Estimated by a model fitted to DFT

Q: What does ML-hybrid DFT (HSE06) give for an interstitial Li atom adjacent to a Zn substitutional (Li_i–Zn_Ge) in α-Ge?
A: The binding energy (isolated defects minus complex) for Zn_Ge (q = -2) + Li_i (q = +1) -> (Zn_Ge–Li_i) (q = -1) is 0.71 eV.

Q: What does surrogate hybrid DFT (HSE06) give for an interstitial H atom adjacent to an interstitial H atom (H_i–H_i) in cubic Y2O3 [Ia-3, #206]?
A: The binding energy (isolated defects minus complex) for Fermi level in the middle of the gap is -0.22 eV.